All results below come from a machine-learned surrogate that estimates what the named method would give; none is a calculation or measurement. Some random noise has been added.

For the association energy for neutral pair from neutral constituents (isolated defects minus complex) of interstitial H next to interstitial Ni in wurtzite AlN (P63mc), estimated HSE06 yields about 1.57 eV.
The estimated HSE06 value of the binding energy Eb for neutral pair from neutral constituents (positive if bound) for a complex of an antimony-on-gallium substitution and a chromium interstitial in beta-Ga2O3 (C2/m) is 0.0 eV.
Our estimated HSE06 estimate of the binding energy (positive if they attract) (between neutral defects) for Ga on Al's site next to interstitial Zr in rhombohedral LaAlO3 (R-3c) is 0.9 eV.
Checked the estimated HSE06 binding energy (positive if they attract) (between neutral defects) for a Ga$_{C}$-Zr$_{i}$ pair in diamond (C) and got 4.66 eV.
The estimated HSE06 number for the binding energy of the complex (neutral pair from neutral constituents, positive = bound) of a hydrogen substitutional on nitrogen paired with a boron substitutional on gallium in alpha-GaN is 1.27 eV.
Method: estimated HSE06; property: binding energy (energy released when two neutral defects form a neutral pair); structure: the nearest-neighbour pair of one tellurium atom in place of a host S atom and the Fe_W substitutional defect in WS₂ monolayer; value: about 0.9 eV.
The value we adopt for the estimated HSE06 binding energy of a pair of adjacent defects in WSe₂ monolayer comprising a single palladium adatom and the palladium adatom (remark: all defects neutral) is 1.24 eV.
In estimated HSE06, the association energy for neutral pair from neutral constituents (positive = bound) associated with Bi on C's site next to Ga on C's site in C (Fd-3m) is 3.07 eV.
